Estimates for ideal, clean interfaces

Calculations on tetragonal TaAs(101) on an orthorhombic CrB(010) substrate with estimated r²SCAN+rVV10 yield a work of interfacial separation of 4.07 J/m². Calculations on Pm-3m ScPt3(100) on Cmc21 BaMgF4(010) with estimated r²SCAN+rVV10 (remark: this method failed a lab check: work of separation) yield a work of interfacial separation of 0.98 J/m².